At the ML-r²SCAN and r²SCAN+rVV10 level, triclinic Ra(PF6)2 (No. 1) shows a static relative permittivity of 4.51.
According to an ML model of a learned potential, amorphous Si64Ga24Ta12 oxide has a mass density (ρ) of 3.12 g/cc.
According to ML-r²SCAN+rVV10, amorphous germanium-tellurium-selenium-sulfur (32 at.% Ge, 51 at.% Te, 10 at.% Se and 7 at.% S) (remark: a learned potential made the glass) has a ΔEf of -0.01 eV/atom.
At the ML-r²SCAN+rVV10 level, amorphous Si0.67B0.175C0.155:H (3 at.% H, ρ = 1.994 g/cm³) (remark: a learned potential made the glass) shows an elastic modulus (E) of 98 GPa.
At the ML-DFT-r2SCAN level, the (111) surface of orthorhombic selenium trioxide (No. 63) shows a surface formation energy of 0.14 J/m2.
At the ML-DFT-r2SCAN level, tetragonal PtCu8 (No. 115) shows an intrinsic resistivity at 300 K of 3.17 uOhm cm.
At the ML-DFT (LDA) level, Y2As3P3N12 (Pnma) shows a modulus of rigidity of 84 GPa.
According to ML-DD-r²SCANH with spin-orbit coupling, orthorhombic La4Pd2ThTe8 (No. 46) has an estimated Eg of 1.06 eV.
According to ML-DFT-r2SCAN, triclinic Y6Si4Mo2O21 (No. 2) has an electron band mass of 9.7 m_e.
At the ML-DFT-HSE06 level, YScTe2Se2 (P21) shows an estimated Eg of 0.84 eV.
At the ML-DFT-r2SCAN level, orthorhombic Na3NpO4(OH)2 (No. 43) shows a static relative permittivity of 8.4.
According to ML-r²SCAN+rVV10 with HSE06 band edges, P21/m Ta2Se3(10-1) on P63mc AlN(0001)A, fit 3 (remark: this method failed a lab check) has an n-type Schottky barrier of 2.34 eV.
At the ML-r²SCAN+rVV10 with HSE06 band edges level, TiC (100)/single-layer ZrSe2 (remark: this method failed a lab check) shows an n-type Schottky barrier of 0.25 eV.
At the ML-DFT-HSE06 level, SrCuGeSi2 (I4mm) shows an estimated Eg of 0.00 eV.
According to ML-DFT-r2SCAN, SrPdSb3 (I4mm) has a direction-averaged coefficient of linear thermal expansion (CLTE) at room temperature of 15.7 10⁻⁶/K.
According to ML-RPBE, the (010) surface of orthorhombic Y7Al5ZnGePd (No. 47) has a ΔE_ads(CH3) at the RPBE level of 0.28 eV.
At the ML model of the study of adsorption in HSE06 (starting from r²SCAN's structures) level, the (112) surface of Y6BeCo3Ni10As13 (P-4m2) shows a HCOO adsorption energy (HSE06) of -2.43 eV.
At the ML-r²SCAN+rVV10 with HSE06 band edges level, R3m MoS2(0001) on Immm RbO(011) shows a valence-band edge of MoS2 above that of RbO of -0.22 eV.
According to ML-DFT-r2SCAN, rhombohedral NaScO2 (No. 166) has a modulus of rigidity of 78 GPa.
At the ML-r²SCANh level, ZrNiSb (F-43m) shows a ΔEf of -0.72 eV/atom.
At the ML-DD-RSH-CAM level, Ag on Zr's site in Zr(SeO3)2 (Pa-3) (remark: further charges may be stable) shows an acceptor ionization energy (-/0) of 2.32 eV.
At the ML-r²SCAN+rVV10 level, BL YPSe4 (remark: this method failed a lab check) shows a work of separation W_sep of 0.238 J/m2.
At the ML-r²SCAN+rVV10 with HSE06 band edges level, ZrN (100) (Fm-3m) on BaZrO3 (100) (Pm-3m) (remark: this method failed a lab check) shows an n-type Schottky barrier of 0.23 eV.
At the ML-DFT-HSE06 level, CsGdTe2 (R-3m) shows an electronic part of the relative permittivity (εel) of 5.77.
At the ML-DFT-r2SCAN level, the (010) surface of orthorhombic Zr3Pt2OsAu3 (No. 38) shows an electron work function of 4.50 eV.
At the ML-r²SCAN with HSE06 band edges level, a Br_Se center in ullmannite-type BiIrSe (growth conditions most conducive to defect formation) (remark: further charges may be stable) shows a formation energy with the Fermi level at midgap of 1.22 eV.
At the ML-DFT-r2SCAN level, the (011) surface of orthorhombic Rb3In2Sb3 (No. 63) shows a surface formation energy of 0.25 J/m2.
At the ML-r²SCAN+rVV10 with HSE06 band edges level, Fm-3m Rb2TeCl6(111) on R-3m KHoS2(0001) (remark: 4f levels left out) shows a valence-band edge of Rb2TeCl6 above that of KHoS2 of -2.23 eV.
At the ML-r²SCAN+rVV10 level, orthorhombic perovskite-structured LaScO3 (001) with a Rh (001) overlayer (remark: this method failed a lab check) shows a W_sep of 1.92 J/m2.
At the ML-r²SCAN+U+rVV10 level, trigonal cesium magnesium bromide (No. 156) shows a modulus of rigidity of 10.0 GPa.
At the ML-r²SCAN+rVV10, from the Fermi surface level, Pt2HgBi (I4/mmm) shows a mean plasma energy ħω_p of 6.05 eV.
At the ML-DFT-r2SCAN level, Ti10Al3Ga13Ir6 (Cmmm) shows a bulk modulus B of 155 GPa.